Approximate values from a learned model for real and hypothetical materials (not first-principles results)

BaO (P63/mmc), Pd on Ba's site by ML-r2SCAN with HSE06 band edges (remark: further charges may be stable) → (0/-) CTL above the VBM 1.82 eV
SiO$_{2}$/HfO$_{2}$ (amorphous, oxide dipole layer with Ca/Ga = 75/25) by ML-DFT (r2SCAN) (remark: a learned potential made the glass; this method failed a lab check; the HfO2 is largely crystalline) → threshold voltage shift -0.661 V
CsPbVO4 (P21/m) by ML-DFT (r2SCAN) (remark: without LO-TO splitting) → highest Γ-point phonon frequency 876 cm-1
K3WN3 (Cmcm), (131) surface by ML-DFT (r2SCAN) → IP 2.03 eV
Ca$_{2}$TiO$_{4}$ (Pnma), silver dopant on an oxygen site ($\mathrm{Ag_{O}}$), under the most favorable growth conditions for the defect by ML-r2SCAN with HSE06 band edges (remark: further charges may be stable) → defect formation energy with E$_{F}$ halfway between the VBM and CBM 2.64 eV
RbCoPu2S4 (P63/m), (0001) surface by ML-DFT (r2SCAN) → workfunction 1.97 eV
SrZr$_{4}$N$_{6}$ (Cmcm) by ML-DFT (r2SCAN) → hole mass 1.45 m_e
film of Be$_{3}$Co on Al$_{2}$O$_{3}$ by ML-DFT (r2SCAN) (remark: a learned potential made the glass; this method failed a lab check) → effective work function 3.68 eV
NbN/ZnO (0001) Schottky junction by ML-r2SCAN with HSE06 band edges (remark: this method failed a lab check) → electron injection barrier -0.31 eV
RuAl (110)/SrO-terminated SrTiO$_{3}$ (001) interface by ML-r2SCAN+rVV10 with HSE06 band edges → electron injection barrier 0.70 eV
Sr$_{3}$Se$_{2}$S (P4$_{1}$) by ML-r2SCAN+rVV10 → modulus of rigidity 30.8 GPa
(110) Zn$_{6}$In$_{2}$TeSe$_{8}$ surface (Pmm2) by ML-DFT (r2SCAN) → IP 5.82 eV